# Learned estimates of DFT results for possibly hypothetical materials (not calculations)

[ML-r2SCAN] Hf6N5H (space group C2/m): estimated VBM–CBM gap = 0.00 eV
[ML-r2SCAN] Sc2Ga6CuGe6 (space group P-42m): estimated VBM–CBM gap = 0.00 eV
[ML-r2SCAN] tetragonal Rh₂RuHf (space group I4/mmm): estimated VBM–CBM gap = 0.00 eV
[ML-r2SCAN] monoclinic V₇CuRb₈F₄₈ (space group C2/m): estimated VBM–CBM gap = 1.16 eV
[ML-r2SCAN] triclinic Hf₁₃Ge₁₀Cu₃Ga₁₃ (space group P1): estimated VBM–CBM gap = 0.00 eV
[ML-r2SCAN] hexagonal ZnAuLa (space group P6̄2m): estimated VBM–CBM gap = 0.00 eV
[ML-r2SCAN] cubic Ir₁₈Nd₄Sr₁₂O₁₇ (space group Im3̄m) (remark: 4f levels left out): estimated VBM–CBM gap = 0.00 eV
[ML-TASK] orthorhombic Mn₂KNaF₆ (space group Pmc2₁): estimated VBM–CBM gap = 4.44 eV
[ML-r2SCAN+rVV10] Se6H4CrLuNO6 (space group P212121): estimated VBM–CBM gap = 1.30 eV
[ML-r2SCAN] Sc4ZrN2 (space group P-3m1): estimated VBM–CBM gap = 0.00 eV
[ML-PBEsol] PCo6Sr3 (space group P63mc): estimated VBM–CBM gap = 0.00 eV
[ML-r2SCAN] tetragonal Mn₄PAs₄I (space group I4̄): estimated VBM–CBM gap = 0.00 eV
[ML-r2SCAN] MgScAlHfO6 (space group R3): estimated VBM–CBM gap = 5.42 eV
[ML-r2SCAN+rVV10] triclinic C₁₀H₁₇Cl₃NiN₄O (space group P1̄): estimated VBM–CBM gap = 2.41 eV
[ML-r2SCAN] orthorhombic Pd₂Mg₂Y₃ (space group Cmmm): estimated VBM–CBM gap = 0.00 eV
[ML-r2SCAN] trigonal Ti₉Si₂C₆ (space group P3̄1m): estimated VBM–CBM gap = 0.00 eV
[ML-r2SCAN+rVV10] tetragonal Ga₂SeS₂ (space group I4₁md): estimated VBM–CBM gap = 2.75 eV
[ML-r2SCAN+U] monoclinic Ti₁₃Ba₂O₂₂ (space group Cc): estimated VBM–CBM gap = 0.83 eV
[ML-r2SCAN] tetragonal Zr₂As₃ (space group P4/nmm): estimated VBM–CBM gap = 0.00 eV
[ML-r2SCAN] ScTiZnAl (space group P63mc): estimated VBM–CBM gap = 0.00 eV
[ML-r2SCAN] hexagonal Ti₅Y₄La₂As₈ (space group P6̄m2): estimated VBM–CBM gap = 0.00 eV
[ML-r2SCAN] monoclinic Fe₇In₂₃Mg₅Ca₁₄ (space group Cm): estimated VBM–CBM gap = 0.00 eV
[ML-r2SCAN] monoclinic Ga₂Al₁₃ (space group C2/m): estimated VBM–CBM gap = 0.00 eV
[ML-r2SCAN] TaPtAl (space group F-43m): estimated VBM–CBM gap = 0.83 eV
[ML-r2SCAN+U] monoclinic Mo₄MgCa₃O₁₂ (space group C2/c): estimated VBM–CBM gap = 1.34 eV
[ML-r2SCAN] Y2GeSi (space group P21/m): estimated VBM–CBM gap = 0.00 eV
[ML-r2SCAN] rhombohedral YIn₂ (space group R3m): estimated VBM–CBM gap = 0.00 eV
[ML-r2SCAN] Ti4SiSn2Ge (space group Fmmm): estimated VBM–CBM gap = 0.00 eV
[ML-r2SCAN] tetragonal Al₃FeZr₂ (space group P4̄): estimated VBM–CBM gap = 0.00 eV
[ML-r2SCAN] tetragonal CuPd₁₄Nb (space group P4/mmm): estimated VBM–CBM gap = 0.00 eV
[ML-r2SCAN] orthorhombic Th₂BC (space group Cmcm): estimated VBM–CBM gap = 0.00 eV
[ML-r2SCAN] cubic SnRhRuTi (space group F4̄3m): estimated VBM–CBM gap = 0.00 eV